Estimated by a model fitted to DFT

the Pm3̄m SrHg(111)/P6̄m2 MoP(0001) interface was studied in ML-predicted r²SCAN+rVV10, where its work per unit area to separate the interface into two free surfaces equals 2.5 J/m².
Within ML-predicted r²SCAN+rVV10, Zn(0001) on NbO(110) (niobium monoxide structure) (remark: this method has passed no lab check, and failed one on pairs that react) is found to have a reversible work per unit area to separate the interface into two free surfaces of 2.3 J/m².
the P4/nmm SrHCl(001)/Fm3̄m Rb₂Se(111) interface was studied in ML-predicted r²SCAN+rVV10, where its work per unit area to separate the interface into two free surfaces equals 0.1 J/m².
the P3̄m1 Ag₂F(101̄0)/Pm3̄m CoGa(111) interface was studied in ML-predicted r²SCAN+rVV10, where its work per unit area to separate the interface into two free surfaces equals 2.2 J/m².